Values estimated by a neural network:

According to ML-HSE06, ReCsBrCl3 (Ama2) has a predicted energy gap of 1.95 eV. At the ML-r2SCAN+rVV10 level, AuSiTe (Pnma) shows a bulk modulus K of 37.9 GPa. At the ML-r²SCAN level, a single aluminum impurity atom in hafnium metal (Pm-3n) shows a heat of solution with respect to the pure elemental solute of -0.61 eV. According to ML-r²SCAN, Sc6PtS4 (Cmcm) has a bulk modulus K of 102 GPa. At the ML-r2SCAN+rVV10 level, Sr (001)/La2O3 (0001) (A-type sesquioxide structure) (remark: this method failed a lab check) shows an interfacial cleavage energy of 0.61 J/m2. According to ML-r2SCAN with hybrid band edges, Y0.8Ho0.2O2.06N0.23 on a monolayer WS2 substrate (remark: a learned potential made the glass; this method failed a lab check; 4f levels left out) has a conduction band discontinuity (Y0.8Ho0.2O2.06N0.23 relative to WS2) of 2.60 eV. At the ML-r²SCAN level, Fe3LaLi16N8 (R-3m) shows a predicted energy gap of 0.00 eV. According to ML-r²SCAN, the (210) MnWTi2 surface (Fm-3m) has an E_vac − EF of 3.87 eV. At the ML-HSE06 level, La on Sr's site in Sr2GaGeN (P21/m) (remark: further charges may be stable) shows a (1+/0) thermodynamic transition level above the valence band edge of 0.46 eV. According to ML-r2SCAN+D4, the (0001) gadolinium mononitride surface (R-3m) has an E_vac − EF of 3.47 eV. According to ML-r²SCAN, the (110) Sn2Ba12As6P surface (P-43m) has a r²SCAN adsorption energy of O of -1.33 eV. According to ML-HSE06, the (100) surface of Ca2PF (Fd-3m) (from the bulk band edges) has an ionization potential of 3.76 eV.